Estimates for ideal, clean interfaces

At the surrogate r2SCAN+rVV10 level, a Fm-3m SrCl2(110)/R-3 Ba2BiSbO6(10-14) junction shows a separation work of 0.82 J/m^2. According to surrogate r2SCAN+rVV10, Pm-3m PrHg(100) on Fd-3m MgIn2S4(100) (remark: this method failed a lab check: work of separation) has a separation work of 3 J/m^2. At the surrogate r2SCAN+rVV10 level, the interface between Na(110) and Si2N2O(010) (remark: this method failed its lab check) shows an ideal work of separation (W_sep) of 1.41 J/m^2. At the surrogate r2SCAN+rVV10 level, a P4/mmm SrNb4O6(001)/P4/mmm CoPt(001) junction shows a separation work of 1.76 J/m^2. According to surrogate r2SCAN+rVV10, W(110) on Sb2O3(100) (valentinite structure) (remark: this method failed a lab check: a work of adhesion's change between two substrates) has an ideal work of separation (W_sep) of 0.88 J/m^2. At the surrogate r2SCAN+rVV10 level, a P6_3/mmc NiSb(10-11)/F-43m TaRuSb(100) junction (remark: this method failed a lab check: work of separation) shows a separation work of 2.84 J/m^2. At the surrogate r2SCAN+rVV10 level, a P6/mmm HfB2(10-11)/Fm-3m ZrO2(110) junction (remark: this method failed a lab check: work of separation) shows a separation work of 2.07 J/m^2. According to surrogate r2SCAN+rVV10, an I4/mmm WSi2(001)/P6_3mc CdSe(10-10) junction (remark: this method failed a lab check: work of separation) has a separation work of 1.01 J/m^2. At the surrogate r2SCAN+rVV10 level, the interface between Sr(001) and Si-ended CoSi(111) (remark: this method has passed no lab check, and failed one on pairs that react) shows an ideal work of separation (W_sep) of 2.28 J/m^2. At the surrogate r2SCAN+rVV10 level, a P4mm BaTiO3(110)/Fd-3m ZnAl2O4(110) junction shows a separation work of 2.8 J/m^2. According to surrogate r2SCAN+rVV10, a Fm-3m Au(110)/Fm-3m K2Te(110) junction (remark: this method failed a lab check: work of separation) has a separation work of 1.04 J/m^2. According to surrogate r2SCAN+rVV10, Pm-3m PdCu3(111) on I4/mmm TiAl3(001) has a separation work of 3.68 J/m^2. According to surrogate r2SCAN+rVV10, the interface between AgMg(110) and Ta2C(0001) (remark: this method has passed no lab check, and failed one on pairs that react) has an ideal work of separation (W_sep) of 3.26 J/m^2. At the surrogate r2SCAN+rVV10 level, Fd-3m MgCu2(100) on P-3m1 La2O2Se(0001) (remark: this method failed a lab check: work of separation) shows a separation work of 1.14 J/m^2. According to surrogate r2SCAN+rVV10, an I4_1/amd Sn(110)/Cmcm BaZnOS(001) junction (remark: this method failed a lab check: work of separation) has a separation work of 0.53 J/m^2. According to surrogate r2SCAN+rVV10, an I4/mcm Ta2B(001)/Fd-3m MgAl2O4(100) junction (remark: this method failed a lab check: work of separation) has a separation work of 2.92 J/m^2.